Zr3Mn3TlBr21 (R-3, No. 148); ML-HSE06; high-frequency dielectric constant 4.01
RaMgP3O2N5 (Cmmm, No. 65); ML-HSE06; high-frequency dielectric constant 3.70
Ca2SnS4 (P4/n, No. 85); ML-r²SCAN and r²SCAN+rVV10; high-frequency dielectric constant 5.27
KLuS2 (potassium lutetium sulfide) (R-3m, No. 166); ML-HSE06; high-frequency dielectric constant 4.39
PdGeO4 (C2/m); ML-r²SCAN; high-frequency dielectric constant 5.92
Bi3RuO7 (C2221); ML-r²SCAN; ion-clamped dielectric constant (r²SCAN) 12.2
ZnSi3C2N2 (P-4m2, No. 115); ML-r²SCAN; ion-clamped dielectric constant (r²SCAN) 5.69
YHfInAu2O7 (I4/m, No. 87); ML-HSE06; high-frequency dielectric constant 5.64
BaSrZrSnO6 (F-43m, No. 216); ML-HSE06; high-frequency dielectric constant 3.93
LaYTiO5 (Pnma); ML-HSE06; high-frequency dielectric constant 3.96
TlTbGeS4 (P21); ML-HSE06; high-frequency dielectric constant 5.69
CuCdPS3 (C2221, No. 20); ML-r²SCAN; ion-clamped dielectric constant (r²SCAN) 7.14
Ra5Bi3F (I4/mcm, No. 140); ML-r²SCAN and r²SCAN+rVV10; high-frequency dielectric constant 9.6
Sb4As2Pb3O18 (I212121, No. 24); ML-HSE06; high-frequency dielectric constant 4.12
Rb2AuH (P-3m1, No. 164); ML-r²SCAN and r²SCAN+rVV10; high-frequency dielectric constant 3.88
HfSn3O8 (Pmmm); ML-r²SCAN; ion-clamped dielectric constant (r²SCAN) 4.16
PrPS4 (I41/acd, No. 142); ML-HSE06; high-frequency dielectric constant 5.02
KGa3F8 (P4/nmm, No. 129); ML-r²SCAN and HSE06; high-frequency dielectric constant 2.36
KOsH2Cl8 (P-1, No. 2); ML-HSE06; high-frequency dielectric constant 3.39
Zn4FeNiAs2O12 (P21); ML-HSE06; high-frequency dielectric constant 4.24
TiGeCrO6 (Cmmm, No. 65); ML-HSE06, on the structure from r²SCAN; high-frequency dielectric constant 6.20
Ba3Se2O9 (R-3c, No. 167); ML-r²SCAN; ion-clamped dielectric constant (r²SCAN) 3.42
Rb2Na3Mg10Al5Se20 (R3, No. 146); ML-r²SCANh; high-frequency dielectric constant 4.07
C12H18O4 (Cc, No. 9); ML-r²SCAN; ion-clamped dielectric constant (r²SCAN) 2.56
bavsiite (BaVSi2O7); ML-HSE06; high-frequency dielectric constant 3.03
Na2BiSbO6 (R3, No. 146); ML-r²SCAN; high-frequency dielectric constant 3.70
YInSe2 (R-3m, No. 166); ML-r²SCAN; ion-clamped dielectric constant (r²SCAN) 8.3
La2O3 (P-3m1); ML-r²SCAN; ion-clamped dielectric constant (r²SCAN) 4.41
Si4B4O7N4F2 (Pm, No. 6); ML-r²SCAN; ion-clamped dielectric constant (r²SCAN) 2.45
LaNa2BiO2S2 (P4mm, No. 99); ML-r²SCAN; high-frequency dielectric constant 5.86
Ag2S2O5 (P21/c); ML-HSE06; high-frequency dielectric constant 3.30
Cs6K2RbRh3F18 (P21/c, No. 14); ML-r²SCAN; high-frequency dielectric constant 2.41